Surrogate-model predictions

compound; theory; remark; result
cubic ScPd3(111)/cubic PrB6(111) junction; ML-estimated r²SCAN+rVV10; -; work of separation (WoS) 3.24 J/m²
Pt(111)/rock salt-structured LiCl(001); ML-estimated r²SCAN+rVV10; this method failed a lab check: a work of adhesion's change between two substrates; interfacial cleavage energy 0.57 J/m²
Ca(111)/M′-fergusonite-structured YTaO4(010); ML-estimated r²SCAN+rVV10; this method failed a lab check: a work of adhesion's change between two substrates; interfacial cleavage energy 1.16 J/m²
cubic ZnSe(110)/monoclinic LaTaO4(100) junction; ML-estimated r²SCAN+rVV10; -; work of separation (WoS) 0.75 J/m²
Pm-3m NdCd(100) on P4/mmm CuAu(001); ML-estimated r²SCAN+rVV10; -; work of separation (WoS) 3.08 J/m²
tetragonal Nb5Ge3(211)/orthorhombic GeAsSe(001) junction; ML-estimated r²SCAN+rVV10; this method failed a lab check: work of separation; work of separation (WoS) 1.76 J/m²
tetragonal Ir3Si(001)/trigonal BaSb2O6(10-12) junction; ML-estimated r²SCAN+rVV10; this method failed a lab check: work of separation; work of separation (WoS) 2.03 J/m²
cubic CaTe(100)/rhombohedral AgScO2(01-12) junction; ML-estimated r²SCAN+rVV10; -; work of separation (WoS) 0.72 J/m²